Surrogate-model predictions

ML-HSE06 run on Si2N2O (space group Cmc21), complex of I substituting for N and an interstitial Co atom at nearest-neighbour separation finished: binding energy for I_N(0) + Co_i(+1) → I_N–Co_i(+1) = 0.58 eV
ML-estimated HSE06 run on 4H-SiC, Ga_Si-Pd_Si complex finished: energy lowering upon pairing, Ga_Si(-1) + Pd_Si(-1) → Ga_Si–Pd_Si(-2) = -0.41 eV
ML-HSE06 run on beta-Si3N4, Li_Si-Sn_Si pair finished: Fermi-level-dependent binding energy at the conduction band's bottom = -1.83 eV
surrogate HSE06 run on monoclinic HfO2 (space group P21/c), Al_Hf substitution next to Se replacing an O atom finished: energy lowering upon pairing, Al_Hf(-1) + Se_O(+6) → Al_Hf–Se_O(+5) = 3.87 eV
ML-predicted HSE06 run on wurtzite AlN, Ge on Al's site next to interstitial O finished: binding energy (positive if they attract) (between neutral defects) = 2.18 eV
estimated HSE06 run on germanium, Sb at a site normally held by Ge paired with the C-on-Ge substitution at nearest-neighbour distance finished: complex binding energy for total charge 0 = 0.06 eV
ML-predicted HSE06 run on molybdenite (MoS2) (space group P63/mmc), W_Mo substitutional defect immediately neighbouring Na substituting for Mo finished: binding energy of the complex formed via Na_Mo(-3) + W_Mo(0) → Na_Mo–W_Mo(-3) = -0.05 eV
ML-estimated HSE06 run on C (space group Fd-3m), Cu_i interstitial beside substitutional N on the C sublattice finished: binding energy (positive if they attract) (N_C(-1) + Cu_i(0) → N_C–Cu_i(-1)) = 2.59 eV
ML-HSE06 run on wurtzite GaN, C on N's site next to Ca on Ga's site finished: stabilization energy of the pair in C_N(+3) + Ca_Ga(+1) → C_N–Ca_Ga(+4) = 3.26 eV
ML-HSE06 run on HfZrO4 (space group Pc), Be_Hf-N_i complex, an ordered alloy finished: binding energy at E_F = the conduction band's bottom = 0.15 eV
ML-HSE06 run on zinc-blende AlAs, Te_As-Ni_i pair finished: neutral complex dissociation energy = 0.09 eV
surrogate HSE06 run on zinc-blende GaAs (space group F-43m), one Cl atom in an interstitial position next to one As atom in place of a host Ga atom finished: reaction energy gain for As_Ga(+1) + Cl_i(-1) → As_Ga–Cl_i(0) = 0.89 eV